Values estimated by a neural network for materials that may not exist (not calculations):

- MgZnGe$_2$As$_4$ (space group I-4), T = 300 K: ML-r2SCAN+rVV10 k$_L$ (no isotope scattering) 15.0 W/(m·K)
- K$_2$SiN$_2$ (space group Ibam): ML-r²SCAN average LTC at room temperature excluding isotope scattering, from r2SCAN Boltzmann transport calculations 7.4 W/(m·K)
- TiNb$_2$V (space group P4/mmm): ML-r²SCAN Drude plasma frequency 4.65 eV
- AsS$_2$ (space group P2$_1$), N incorporated on the S sublattice, at the defect's most favorable μ limit: ML-r2SCAN+rVV10 with HSE06 band edges (remark: further charges may be stable) defect formation energy E^f for a mid-gap Fermi level 2.89 eV
- CsCeS$_2$F (space group P2$_1$/m), neutral vacant Cs site, Cs-rich chemical potentials: ML-r²SCAN energy of formation 4.58 eV
- NbIr$_3$ on β-Ga$_2$O$_3$(001): ML-r2SCAN with HSE06 band edges (remark: this method failed a lab check) Schottky barrier Φ$_n$ 0.60 eV
- Na2ScSO4F3 (space group P-1), (100) surface: ML-r2SCAN+rVV10 ionization potential 7.13 eV
- Pr2SiO4(TiO3) (space group P-1), at 300 K: ML-r²SCAN k$_L$ (no isotope scattering) 2.52 W/(m·K)
- BaSr(O$_2$)$_2$ (space group C2/m), (1 0 -1) face, from the bulk band edges: ML-HSE ionization potential 5.18 eV
- Li$_2$GaAlTe$_4$ (space group I-4): ML-r²SCAN m$_h$* 0.67 m_e
- BaMg$_2$Ru (space group Cmce): ML-r²SCAN formation enthalpy 0.03 eV per atom
- La$_2$NiPdP$_2$ (space group P-6m2), neutral vacant P site, P-rich chemical potentials: ML-r²SCAN energy of formation 3.84 eV
- a-Hf$_{34.1}$Al$_{4.6}$O$_{33.7}$N$_{27.6}$: ML-r2SCAN with HSE06's shift (remark: a learned potential made the glass; this method failed a lab check) predicted Tauc optical gap 3.39 eV
- Ca in Cu at 500 K: ML-r²SCAN GB segregation free energy -1.39 eV
- Rh(111)/Al-ended Ta$_2$AlC(0001): ML-r2SCAN+rVV10 (remark: this method failed a lab check) work of separation W$_{sep}$ 5.17 J/m^2
- Ag4TiTe4 (space group I-42m): ML-r2SCAN+rVV10 m$_h$* 0.84 m_e